Predictions of a model fitted to DFT for real and hypothetical materials (not simulated directly).

[ML-r²SCAN+rVV10] tetragonal CoO8 (P4/m, #83): plasma frequency = 1.17 eV
[ML-r²SCAN] tetragonal Al20V2Er (I4/mmm, #139): plasma frequency = 3.08 eV
[ML-r²SCAN] cubic PaPtK2O6 (Fm-3m, #225): plasma frequency = 1.85 eV
[ML-r²SCAN] hexagonal Sn2PdBa (P63/mmc, #194): plasma frequency = 4.22 eV
[ML-r²SCAN] triclinic GaPt4Ag5 (P-1, #2): plasma frequency = 5.69 eV
[ML-r²SCAN] orthorhombic Pt13Ni3MgYLa14 (Amm2, #38): plasma frequency = 3.23 eV
[ML-r²SCAN+rVV10] rhombohedral IrNbSr2 (R3m, #160): plasma frequency = 2.70 eV
[ML-r²SCAN] USi (Pm-3m): plasma frequency = 3.09 eV
[ML-r²SCAN] orthorhombic Mo4Re4Ta4C4N5 (Cmcm, #63): plasma frequency = 3.12 eV
[ML-r²SCAN] orthorhombic SnAl2Ca6 (Immm, #71): plasma frequency = 2.00 eV
[ML-r²SCAN] orthorhombic Au5Ru3Ag3Ta6La (Ima2, #46): plasma frequency = 2.51 eV
[ML-r²SCAN] YZrRuRh (P4mm): plasma frequency = 3.54 eV
[ML-r²SCAN] Ca5GaFeSi4 (P63/mcm): plasma frequency = 1.60 eV
[ML-r²SCAN] Ti5Fe2Co11Rh4 (Pm-3m): plasma frequency = 3.07 eV
[ML-r²SCAN+U] tetragonal Ni5LaSr9O20 (I4, #79): plasma frequency = 1.30 eV
[ML-r²SCAN] hexagonal MoZr2B6 (P6/mmm, #191): plasma frequency = 5.77 eV
[ML-r²SCAN] Ta3Fe10B2C3 (P4/mmm): plasma frequency = 2.20 eV
[ML-r²SCAN] orthorhombic Zn3Au2Y3 (Cmcm, #63): plasma frequency = 3.30 eV
[ML-r²SCAN] orthorhombic FeCu2SnB2Pd4Pt2 (Cmcm, #63): plasma frequency = 3.52 eV
[ML-r²SCAN] Ba2CoMg2 (C2/m): plasma frequency = 1.94 eV
[ML-r²SCAN] Mn8Zn9Cu3Ni9Rh3 (I-4m2): plasma frequency = 4.06 eV
[ML-r²SCAN] monoclinic Ga4LaBa (Pc, #7): plasma frequency = 2.24 eV
[ML-r²SCAN+rVV10] tetragonal Sn2InSe3 (I4/mmm, #139): plasma frequency = 3.38 eV
[ML-r²SCAN] orthorhombic CaGa3Sc4 (Pmm2, #25): plasma frequency = 2.45 eV